| crystal | symmetry | system | theory | remark | (0/+) defect level above the top of the valence band [eV] |
|---|---|---|---|---|---|
| Ca₃SrGe₂ | Pmc2₁ | native Sr interstitial | ML-DFT-HSE06 | further charges may be stable | 0.82 |
| AlKSe₂ | I4/mcm | Si replacing Al | ML-DD-RSH-CAM | further charges may be stable | 3.27 |
| kesterite SnZnAg₂Te₄ | - | Sr replacing Ag | ML-r2SCAN+rVV10 with HSE06 band edges | further charges may be stable | 0.85 |
| CaAsP | Cc | native Ca interstitial | ML-DFT-HSE06 | further charges may be stable | 0.99 |
| ZnMgSeS | R3m | Al replacing Zn | ML-DFT-HSE06 | further charges may be stable | 3.01 |
| AgNdS₂ | P2₁/c | Br replacing S | ML-DFT-HSE06 | further charges may be stable; 4f levels left out | 2.17 |
| Li₂OHI | Pnma | Ho replacing Li | ML-DFT-HSE06 | further charges may be stable; 4f levels left out | 4.70 |
| bismuth dioxide | C2/m | N replacing O | ML-DFT-HSE06 | further charges may be stable | 1.16 |
| ScF3 | Pm-3m | Pr on Sc's site | ML-r2SCAN with HSE06 band edges | further charges may be stable; 4f levels left out | 1.91 |
| V₃TlGe₂N₄O₁₂ | R3̄m | N vacancy defect | ML-DD-RSH-CAM | further charges may be stable | 2.42 |
| yttrium oxyselenide | P3̄m1 | Al replacing Y | ML-DFT-HSE06 | further charges may be stable | 0.03 |
| NaCoTiO4 | P4/mmm | Cr on Na's site | ML-r2SCAN+rVV10 with HSE06 band edges | further charges may be stable | 2.60 |